Machine-learning estimates, not calculations

CoSi2(111) on top of Na(111) / estimated r2SCAN+rVV10 / W_sep 1.64 J m-2